Surrogate-model predictions

monoclinic HfO2 in P21/c, #14, Ag-Ti pair (AgHf–TiHf)
functional: surrogate hybrid DFT (HSE06)
binding energy (positive if they attract) (Fermi level at mid-gap): 0.42 eV

α-quartz SiO2, Sc-Sn pair (ScSi–SnSi)
functional: ML-predicted hybrid DFT (HSE06)
binding energy (positive if they attract) (Sc_Si(0) + Sn_Si(0) → Sc_Si–Sn_Si(0)): 0.2 eV

monoclinic ZrO2, Cl-S pair (ClO–SO)
functional: ML-estimated hybrid DFT (HSE06)
binding energy (positive if they attract) (Fermi level at the conduction band's bottom): 0.46 eV

Ge-I, Ag-As pair (AgGe–AsGe)
functional: surrogate hybrid DFT (HSE06)
remark: shallow levels aren't counted
transition level above valence band (0/-1): 0.34 eV